# ML estimates for known or invented materials (not simulated directly)

ML-r2SCAN with HSE06 band edges gives germanium substituting for sulfur (Ge_S) in ScCuSrSe2S (Cmcm) (under the most favorable growth conditions for the defect) (remark: further charges may be stable) a formation energy for E_F in the middle of the band gap of 2.41 eV.
ML-HSE06+D3 predicts that TiCaS3 (Pnma) (remark: without LO-TO splitting) has a highest optical phonon frequency at Γ of 424 cm⁻¹.